Calculated results with some random noise added

monoclinic Ga$_{2}$O$_{3}$, defect pair of interstitial O and interstitial O / approximate HSE06 / binding energy ($\mathrm{O_{i}}^{0}$ + $\mathrm{O_{i}}^{0}$ → ($\mathrm{O_{i}}$–$\mathrm{O_{i}}$)$^{0}$, positive = bound): 0.51 eV
2H-MoS$_{2}$, defect pair of substitutional P on the S site and substitutional Cl on the S site / approximate HSE06 / binding energy (E$_{F}$ at the CBM, positive = bound): 0.03 eV
aluminum nitride (AlN), defect pair of substitutional Zr on the Al site and substitutional Hf on the Al site / approximate HSE06 / binding energy ($\mathrm{Hf_{Al}}^{1+}$ + $\mathrm{Zr_{Al}}^{1+}$ → ($\mathrm{Hf_{Al}}$–$\mathrm{Zr_{Al}}$)$^{2+}$, positive = bound): -0.52 eV
monoclinic ZrO2 in P21/c, Ca on Zr's site next to Ti on Zr's site / approximate HSE06 (remark: the host may rearrange around Ca_Zr–Ti_Zr(+1); a lower state of Ca_Zr–Ti_Zr(+1) may be missing; the host may rearrange around Ca_Zr(0); the host may rearrange around Ti_Zr(+2)) / binding energy (Fermi level at the host's own trapped hole's level, positive = bound): 0.56 eV
polar orthorhombic HfO$_{2}$ in Pca2$_{1}$, defect pair of substitutional Sr on the Hf site and substitutional Sc on the Hf site / approximate HSE06 / binding energy ($\mathrm{Sc_{Hf}}^{1-}$ + $\mathrm{Sr_{Hf}}^{2-}$ → ($\mathrm{Sc_{Hf}}$–$\mathrm{Sr_{Hf}}$)$^{3-}$, positive = bound): -0.54 eV
HfZrO4 in Pc, Mg on Hf's site next to Y on Zr's site, an ordered alloy / approximate HSE06 (remark: the host may rearrange around Mg_Hf(0)) / binding energy ($\mathrm{Mg_{Hf}}^{0}$ + $\mathrm{Y_{Zr}}^{1-}$ → ($\mathrm{Mg_{Hf}}$–$\mathrm{Y_{Zr}}$)$^{1-}$, positive = bound): 0.4 eV
hexagonal La$_{2}$O$_{3}$ in P$\bar{3}$m1, defect pair of an interstitial H atom and substitutional Al on the La site / approximate HSE06 / binding energy ($\mathrm{Al_{La}}^{0}$ + $\mathrm{H_{i}}^{1+}$ → ($\mathrm{Al_{La}}$–$\mathrm{H_{i}}$)$^{1+}$, positive = bound): 1.02 eV
α-Al$_{2}$O$_{3}$ in R$\bar{3}$c, defect pair of substitutional N on the O site and substitutional F on the O site / approximate HSE06 / binding energy ($\mathrm{F_{O}}^{1+}$ + $\mathrm{N_{O}}^{2+}$ → ($\mathrm{F_{O}}$–$\mathrm{N_{O}}$)$^{3+}$, positive = bound): -0.71 eV
bixbyite In2O3 in Ia-3, F on O's site next to F on O's site / approximate HSE06 / binding energy (neutral pair from neutral constituents, positive = bound): -0.03 eV
Ge, defect pair of an interstitial H atom and substitutional Si / approximate HSE06 / binding energy (E$_{F}$ at midgap, positive = bound): 0.14 eV
tetragonal ZrSiO$_{4}$ in I4$_{1}$/amd, defect pair of substitutional P on the Si site and substitutional P on the Si site / approximate HSE06 / binding energy (E$_{F}$ at midgap, positive = bound): -0.1 eV
BN in F-43m, S on N's site next to Si on B's site / approximate HSE06 / binding energy ($\mathrm{S_{N}}^{1+}$ + $\mathrm{Si_{B}}^{0}$ → ($\mathrm{S_{N}}$–$\mathrm{Si_{B}}$)$^{1+}$, positive = bound): -0.96 eV
gallium nitride (GaN), defect pair of an interstitial H atom and a N-site vacancy / approximate HSE06 (remark: the atom fills the vacancy) / binding energy ($\mathrm{V_{N}}^{1+}$ + $\mathrm{H_{i}}^{1+}$ → ($\mathrm{V_{N}}$–$\mathrm{H_{i}}$)$^{2+}$, positive = bound): 0.8 eV
β-Si$_{3}$N$_{4}$ in P6$_{3}$/m, defect pair of a N-site vacancy and substitutional C on the Si site / approximate HSE06 (remark: C_Si–v_N can rearrange into a lower defect) / binding energy ($\mathrm{C_{Si}}^{0}$ + $\mathrm{V_{N}}^{0}$ → ($\mathrm{C_{Si}}$–$\mathrm{V_{N}}$)$^{0}$, positive = bound): 2.5 eV
alpha-quartz GeO2 in P3121, vacancy of Ge next to a vacancy of O / approximate HSE06 (remark: v_Ge–v_O can rearrange into a lower defect; v_Ge can rearrange into a lower defect) / binding energy ($\mathrm{V_{Ge}}^{2-}$ + $\mathrm{V_{O}}^{0}$ → ($\mathrm{V_{Ge}}$–$\mathrm{V_{O}}$)$^{2-}$, positive = bound): 3.21 eV
4H-SiC in P63mc, Ge on Si's site next to interstitial O / approximate HSE06 / binding energy (neutral pair from neutral constituents, positive = bound): -0.29 eV